Approximate values: calculated results with some random noise added.

Modelling a Σ3(111) grain boundary in Co with its tight atom taken out, in a 6-fold cell with approximate r²SCAN, one finds that the segregation energy per defect is about 0.0 eV.
Checked the approximate r²SCAN (Ansatz, on a learned potential's structure, mesh ang: 32) segregation energy per defect for a Σ5(210) boundary in Rh with Si segregated interstitially at both position 1 and position 2 and got -0.39 eV.
With the approximate r²SCAN (VASP, on a learned potential's structure, coarse mesh) functional, the segregation energy per defect for a (10-11) grain boundary in Ru with C in hole 3, in a 2-fold cell works out to -0.21 eV.
For a Σ19(331) grain boundary in Ir with Si in hole 1, the segregation energy per defect expected from approximate LDA (VASP, on a learned potential's structure, grain ang: 16, mesh ang: 48, relaxed ang: 10) is about -1.6 eV.
With exchange and correlation described by approximate r²SCAN (Ansatz, on a learned potential's structure, mesh ang: 32), the segregation energy per defect for a Σ3(112) grain boundary in W with F in hole 1 and P in hole 3 and S for its tight atom, in a 3-fold cell is about -0.63 eV.
For a Σ9(221) grain boundary in Cu with C in hole 1 and C in hole 3 and O for its roomy atom, the segregation energy per defect expected from approximate r²SCAN is -0.92 eV.
Approximate r²SCAN (Ansatz, on a learned potential's structure, mesh ang: 32) puts the segregation energy per defect for a Σ3(111) grain boundary in Cu, second form, with C in hole 1 and its roomy atom taken out and O for its tight atom, in a 4-fold cell at about -0.43 eV.
Using approximate r²SCAN (VASP, on a learned potential's structure, coarse mesh), we find that the segregation energy per defect for a Σ7(123) grain boundary in Ir with Cl for its tight atom is -1.9 eV.
In this work, the segregation energy per defect for a Σ5(210) copper grain boundary with oxygen segregated to interstitial site 2 in a 2-fold supercell at the approximate r²SCAN level is about -1.25 eV.
Estimated segregation energy per defect for a Σ19(116) grain boundary in Rh with H at interstitial site 1, S at interstitial site 3, substitutional H at the loose site and substitutional P at the tight site (approximate r²SCAN): -0.7 eV.
Based on approximate LDA (VASP), the segregation energy per defect for the Co Σ19(331) GB with F substituting for Co at the open site is estimated at about -2.04 eV.
We report the approximate r²SCAN segregation energy per defect for a Σ5(310) grain boundary in Cu with C at interstitial site 2, substitutional C at the expanded site and substitutional S at the compressed site as -1.5 eV.
The segregation energy per defect that approximate r²SCAN assigns to a Σ7(123) grain boundary in Mo with S in hole 1 is about -3.11 eV.
For the S-doped Rh Σ27(115) grain boundary (open substitutional site), we find the approximate LDA (VASP, on a learned potential's structure, mesh ang: 32) segregation energy per defect to be about -0.97 eV.
Estimated segregation energy per defect for the Σ3 twist (110) molybdenum grain boundary with an impurity O atom occupying interstice 1 (approximate r²SCAN (Ansatz, on a learned potential's structure, coarse mesh)): about -1.71 eV.
